Q: What does ML-r2SCAN meta-GGA give for ScFe4BiTe2MoF2 [R3m]?
A: The reflectivity for light of wavelength 550 nm is 46.4 %.

Q: What does ML-r2SCAN meta-GGA give for Ge24Se5 [Imm2]?
A: The reflectivity for light of wavelength 550 nm is 44.2 %.

Q: What does ML-r2SCAN meta-GGA give for monoclinic As4Nb2P2Ta [C2/m]?
A: The reflectivity for light of wavelength 550 nm is 48.3 %.

Task: estimate the ML-r2SCAN meta-GGA result for orthorhombic CaGa2Ge2 [Pnma].
Answer: reflectivity for light of wavelength 550 nm 55.7 %

Q: What does ML-r2SCAN meta-GGA give for Ca2AuAl [C2]?
A: The reflectivity for light of wavelength 550 nm is 63.3 %.

Task: estimate the ML-r2SCAN+rVV10 result for VTe4W [C2/m].
Answer: reflectivity for light of wavelength 550 nm 40.7 %

Q: What does ML-r2SCAN meta-GGA give for tetragonal KSc2Te2Th [P4/mmm]?
A: The reflectivity for light of wavelength 550 nm is 34.5 %.

Task: estimate the ML-r2SCAN meta-GGA result for orthorhombic NiSnY [Pnma].
Answer: reflectivity for light of wavelength 550 nm 43.3 %